Task: estimate the ML-r2SCAN result for SmCuFe (P6₃/mmc) (remark: 4f levels left out).
Answer: estimated band gap 0.0 eV

Q: What does ML-r2SCAN+rVV10 give for a-Fe–P (70 at.% Fe and 30 at.% P) (remark: a learned potential made the glass)?
A: The formation energy is -0.2 eV per atom.

Task: estimate the ML-r2SCAN with hybrid band edges result for a-Hf₀.₆Pr₀.₄O₁.₈ in contact with Si (remark: a learned potential made the glass; this method failed a lab check; 4f levels left out).
Answer: conduction band offset (insulator minus the semiconductor) 1.7 eV

Task: estimate the ML-r2SCAN result for the Lu₅Si₃/Si(100) metal-semiconductor junction, with Ag segregation.
Answer: specific interface energy γi 0.9 J m⁻²